Estimated by a model fitted to DFT

When AuZn(100)/aluminum diboride (0001) is calculated with surrogate r²SCAN+rVV10, the work of separation (WoS) is 2.52 J/m2. We ran surrogate r²SCAN+rVV10 on SrPd2(100)/Sr4As2O(001) (remark: this method failed a lab check: work of separation) and found that its work of separation (WoS) is 1.36 J/m2. When tungsten disilicide (101)/uranyl fluoride (0001) is calculated with surrogate r²SCAN+rVV10 (remark: this method failed a lab check: work of separation), the work of separation (WoS) is 0.74 J/m2. When iridium(111)/BaMg2Sb2(10-11) is calculated with surrogate r²SCAN+rVV10 (remark: this method failed a lab check: work of separation), the work of separation (WoS) is 1.95 J/m2. We ran surrogate r²SCAN+rVV10 on PtSn(10-11)/thorium diselenide (001) (remark: this method failed a lab check: work of separation) and found that its work of separation (WoS) is 1.51 J/m2. When chromium aluminum carbide (0001)/SrMg2As2(10-11) is calculated with surrogate r²SCAN+rVV10 (remark: this method failed a lab check: work of separation), the work of separation (WoS) is 1.83 J/m2. When Fm-3m NaBr(100) on Fd-3m Ge(111) is calculated with surrogate r²SCAN+rVV10, the work of separation (WoS) is 0.34 J/m2. We ran surrogate r²SCAN+rVV10 on tantalum nitride (11-20) [P-62m]/titanium carbide (100) and found that its work of separation (WoS) is 1.3 J/m2. We ran surrogate r²SCAN+rVV10 on tetragonal molybdenum dioxide (101)/neodymium orthoborate (011) (remark: this method failed a lab check: work of separation) and found that its work of separation (WoS) is 1.36 J/m2. When protactinium(110)/dimolybdenum carbide (010) is calculated with surrogate r²SCAN+rVV10, the work of separation (WoS) is 4.86 J/m2. When zirconium pentatelluride (021)/scandium monosilicide (001) is calculated with surrogate r²SCAN+rVV10, the work of separation (WoS) is 1.41 J/m2. We ran surrogate r²SCAN+rVV10 on tungsten carbide (10-11)/molybdenum diphosphide (010) and found that its work of separation (WoS) is 2.7 J/m2. We ran surrogate r²SCAN+rVV10 on Zr(0001) on VSi2(0001) (C40 structure) (remark: this method has passed no lab check, and failed one on pairs that react) and found that its interfacial cleavage energy is 4.04 J/m2. We ran surrogate r²SCAN+rVV10 on Fm-3m Li3Sb(110) on R-3m CuInO2(01-12) and found that its work of separation (WoS) is 1.02 J/m2. When Fm-3m ThSe(100) on R-3m HgIn(01-12) is calculated with surrogate r²SCAN+rVV10, the work of separation (WoS) is 1.46 J/m2. When AuSn(10-11)/PtSb(10-11) is calculated with surrogate r²SCAN+rVV10, the work of separation (WoS) is 2.25 J/m2. We ran surrogate r²SCAN+rVV10 on P63/mmc WS2(0001) on Pbca ZnAs(010) and found that its work of separation (WoS) is 0.28 J/m2. We ran surrogate r²SCAN+rVV10 on gold(III) oxide (010)/potassium sulfate (001) and found that its work of separation (WoS) is 0.65 J/m2. We ran surrogate r²SCAN+rVV10 on CuAu3(100)/MgAs4(100) (remark: this method failed a lab check: work of separation) and found that its work of separation (WoS) is 1.4 J/m2. We ran surrogate r²SCAN+rVV10 on beryllium oxide (11-20)/barium hydride bromide (001) and found that its work of separation (WoS) is 0.36 J/m2. We ran surrogate r²SCAN+rVV10 on ThRh3(110)/strontium hafnate (001) (remark: this method failed a lab check: work of separation) and found that its work of separation (WoS) is 2.29 J/m2. We ran surrogate r²SCAN+rVV10 on cadmium(0001)/digallium pentatelluride (121) (remark: this method failed a lab check: work of separation) and found that its work of separation (WoS) is 0.61 J/m2. When TmMg(100)/tantalum hemicarbide (01-11) is calculated with surrogate r²SCAN+rVV10, the work of separation (WoS) is 2.93 J/m2. When indium phosphide (110)/Rb2HgO2(001) is calculated with surrogate r²SCAN+rVV10, the work of separation (WoS) is 0.22 J/m2. When Ta4N5(100)/niobium arsenide (001) is calculated with surrogate r²SCAN+rVV10, the work of separation (WoS) is 3.84 J/m2. We ran surrogate r²SCAN+rVV10 on F-43m InP(110) on I-42d ZnSiAs2(101) and found that its work of separation (WoS) is 0.93 J/m2. When zinc aluminum telluride (100)/barium zinc oxysulfide (010) is calculated with surrogate r²SCAN+rVV10, the work of separation (WoS) is 0.21 J/m2. When CuAu(101)/ruthenium dioxide (100) (rutile type) is calculated with surrogate r²SCAN+rVV10 (remark: this method has passed no lab check, and failed one on pairs that react), the interfacial cleavage energy is 1.44 J/m2. When calcium pyroniobate (110)/PbTi3O7(100) is calculated with surrogate r²SCAN+rVV10, the work of separation (WoS) is 1.13 J/m2. When HgIn(01-12)/dicalcium silicide (001) is calculated with surrogate r²SCAN+rVV10 (remark: this method failed a lab check: work of separation), the work of separation (WoS) is 1.42 J/m2. When ScRh3(100)/Co2MnGe(100) is calculated with surrogate r²SCAN+rVV10, the work of separation (WoS) is 5.64 J/m2. We ran surrogate r²SCAN+rVV10 on trinickel boride (001)/yttrium dihydride (111) and found that its work of separation (WoS) is 2.7 J/m2.